Read every value below as a machine-learned estimate of what the stated method would give, not as a calculation or measurement. Some random noise has been added.

ML-DFT-r2SCAN puts the energy of segregation (dopant at the optimal interface site minus dopant in the semiconductor) for interstitial iron at the boundary between Si(111) and a film of Pt2Sn3 (remark: an idealized interface) at about -1.0 eV.
The ML-DFT-r2SCAN best-site segregation energy (interface minus semiconductor interior) for antimony on the Ge sublattice at an interface site in the Yb3Ge5/Ge(111) stack (remark: an idealized interface) is -0.9 eV.
Within the ML-DFT-r2SCAN approximation, the dopant segregation energy (best interface site relative to the semiconductor interior, negative if the interface is preferred) for carbon substituting for Si at an interface site in the TiAl2 (relaxed from COD 1528043)/Si(001) stack (remark: an idealized interface) takes the value -0.6 eV.
We consider tellurium substituting for Si placed at the ZrC-on-Si(110) interface (remark: an idealized interface), for which the ML-DFT-r2SCAN minimum segregation energy (interface minus semiconductor interior, at the most favourable site) is about -1.9 eV.
For the interfacial dopant segregation energy of the CoSi (FeSi type)/Ge(001) heterointerface hosting a single nitrogen atom replacing Ge (remark: an idealized interface), ML-DFT-r2SCAN yields -2.56 eV.
As for interstitial chlorine sitting between the LaGe film and the SiGe(110) surface (remark: an idealized interface), the segregation energy (final minus initial energy as the dopant leaves the semiconductor interior for the best interface site) with ML-DFT-r2SCAN comes out at -4.9 eV.
For the H_i defect where Be5Au meets Si(001) (remark: an idealized interface), ML-DFT-r2SCAN gives the segregation energy (minimum dopant energy over interface sites minus its energy within the semiconductor) as about -0.9 eV.
For substitutional boron at the plane of contact between Ag3Sn and Ge(001) (remark: an idealized interface), ML-DFT-r2SCAN gives the segregation energy (energy change on moving the dopant from inside the semiconductor to its most stable interface site) as about -0.26 eV.
Our ML-DFT-r2SCAN estimate of the segregation energy per dopant atom for a substitutional germanium atom at an interface site in the NbPt2/Si(111) stack (remark: an idealized interface) is 0.0 eV.
If you need the interfacial dopant segregation energy for an interface between Ru (hcp) and SiGe(110) containing one palladium atom in an interstitial position (remark: an idealized interface), ML-DFT-r2SCAN gives about -1.92 eV.
In this work, the minimum segregation energy (interface minus semiconductor interior, at the most favourable site) for one tin atom in place of a host Si atom at the interface between Ni5Ga3 and Si(001) (remark: an idealized interface) at the ML-DFT-r2SCAN level is -0.20 eV.
Within ML-DFT-r2SCAN, the best-site segregation energy for an extra aluminum atom between lattice sites at the interface of Si(001) with an overlayer of amorphous Mg0.8Al0.2O1.1 (remark: an idealized interface; a learned potential made the glass) comes to -1.9 eV.
